Estimated by a model fitted to DFT

FeSn(0001)/Sc3InN(111); ML-predicted r2SCAN+rVV10; ideal work of separation (W_sep): 2.96 J/m^2
W2B(001)/Rb2Se(110); ML-predicted r2SCAN+rVV10 (remark: this method failed a lab check: work of separation); ideal work of separation (W_sep): 1.24 J/m^2